Machine-learning estimates for real and hypothetical materials (not calculations):

crystal; space group; method; remark; top zone-centre optical mode [cm⁻¹]
Si2As5; Pna21; ML-r2SCAN; without LO-TO splitting; 442
Mg3Ra2Ba2O11; R3m; ML-r2SCAN; without LO-TO splitting; 852
Y3KCs2F12; R-3m; ML-r2SCAN; without LO-TO splitting; 489
OsCa3GaO6; R-3c; ML-r2SCAN; without LO-TO splitting; 690
KV3[BP2O8(OH)2]2·2H2O; C2/m; ML-r2SCAN+U; without LO-TO splitting; 3649
W4Zn3Ti4BaO24; P-1; ML-r2SCANh; without LO-TO splitting; 940
Nb3Lu2TbO12; R-3; ML-r2SCAN; without LO-TO splitting; 827
FeF6P3O6; R-3; ML-r2SCAN+rVV10; without LO-TO splitting; 1196
RbC4O3N2H4Cl; P2_1/c; ML-r2SCAN; without LO-TO splitting; 3384
praseodymium metaphosphate (PrP3O9); C222_1; ML-r2SCAN+U; without LO-TO splitting; 1313
Ta4GaN3; P6_3/mmc; ML-r2SCAN; without LO-TO splitting; 597
SrSm3Ga5SnO15; P-1; ML-r2SCAN; without LO-TO splitting; 768